Estimates for ideal, clean interfaces

compound; method; remark; W_sep [J/m²]
Pm-3m HoMg(100) on Cmc21 Gd3GaO6(110); ML-estimated r2SCAN+rVV10; this method failed a lab check: work of separation; 2.03
hexagonal Ti₃AlC₂(0001) on trigonal Ti₆O(0001); ML-estimated r2SCAN+rVV10; -; 4.52
hexagonal PtSn(101̄0) on cubic Pd(111); ML-estimated r2SCAN+rVV10; -; 2.85
Pm-3m Ni3Si(110) on P3121 AlPO4(0001); ML-estimated r2SCAN+rVV10; this method failed a lab check: work of separation; 1.98
orthorhombic Ni₂Si(100) on cubic Ta(100); ML-estimated r2SCAN+rVV10; -; 4.94
tetragonal Pt₃Ge(112) on cubic ZnSe(110); ML-estimated r2SCAN+rVV10; this method failed a lab check: work of separation; 1.14
P63/mcm Zr5Si3(10-11) on Pm-3m PaIr3(110); ML-estimated r2SCAN+rVV10; -; 5.02
CoAl(110)/LaScO₃(001); ML-estimated r2SCAN+rVV10; this method failed a lab check: a work of adhesion's change between two substrates; 1.56
cubic CdS(111)B on InSe(0001) (P6̄m2); ML-estimated r2SCAN+rVV10; -; 0.38
cubic SrTiO₃(100) on tetragonal Cu₂ZnSnSe₄(100); ML-estimated r2SCAN+rVV10; -; 0.42
Be(0001)/K-ended KMgF₃(001); ML-estimated r2SCAN+rVV10; this method failed a lab check: a work of adhesion's change between two substrates; 0.27
hexagonal HfB₂(0001) on hexagonal ZnO(101̄0); ML-estimated r2SCAN+rVV10; this method failed a lab check: work of separation; 3.5
Cr(110)/SrMoO₃(110); ML-estimated r2SCAN+rVV10; this method has passed no lab check, and failed one on pairs that react; 2.84
monoclinic TiO(201̄) on cubic ZnSe(100); ML-estimated r2SCAN+rVV10; this method failed a lab check: work of separation; 1.16
trigonal Ta₂C(101̄0) on tetragonal ZrS(001); ML-estimated r2SCAN+rVV10; -; 2.83
cubic Mo₃Ge(111) on hexagonal InGaO₃(0001); ML-estimated r2SCAN+rVV10; this method failed a lab check: work of separation; 2.66